Estimates for ideal, clean interfaces

We ran ML-predicted r2SCAN+rVV10 on orthorhombic Ag₂O₃(010) deposited on cubic Li₂Se(110) and found that its work of interfacial separation is 2.1 J/m2.
We ran ML-predicted r2SCAN+rVV10 on SiO₂(001) (I4̄2d) deposited on ferroelectric orthorhombic HfO₂(110) and found that its work of interfacial separation is 2.5 J/m2.